Machine-learning estimates, not calculations

CdTe in F-43m, S migration by the vacancy mechanism, zinc-blende, on Te's site, paired with a vacancy of Te, charge 0 by ML-r2SCAN => activation energy for migration 1.58 eV
Si2N2O in Cmc21, C_int^+2, orthorhombic by surrogate HSE06 => migration energy 1.26 eV
ZnTe in F-43m, Hf migration by the interstitial mechanism, zinc-blende, charge +1 by ML-HSE06 => diffusion barrier 1.3 eV
SiC, vacancy-mediated Sc_C (V_C partner) in the +1 charge state, 4H by surrogate r2SCAN => migration barrier 5.93 eV
rhombohedral LiTaO3, diffusing Si interstitials [+4] by surrogate r2SCAN => migration energy 2.62 eV
wurtzite BeO, +3 state of interstitially diffusing As by ML-HSE06 => migration barrier 1.94 eV
TiO2, Mo interstitial in charge state +2, anatase by ML-r2SCAN => diffusion barrier 1.49 eV
Cu2O in Pn-3m, Br migration by the interstitial mechanism, cuprite, charge +1 by estimated r2SCAN => long-range migration barrier 0.69 eV
ZrO2 in P21/c, interstitial Cu diffusion, monoclinic, charge 0 by ML-predicted HSE06 => migration enthalpy 1.77 eV
YOF in R-3m, Ru_i [+1], rhombohedral by ML-predicted r2SCAN => diffusion barrier 2.13 eV